Estimated by a model fitted to DFT

{"compound": "4H-SiC", "system": "first-neighbour pair formed by the Be interstitial and an interstitial Cu atom", "method": "ML-HSE06", "energy released by the reaction Be_i(0) + Cu_i(+1) → Be_i–Cu_i(+1) [eV]": 0.93}